compound, theory, remark, formation energy [eV/atom]
"amorphous Ge–C–Te (26 at.% Ge, 14 at.% C and 60 at.% Te)", ML-r2SCAN+D3, a learned potential made the glass, -0.01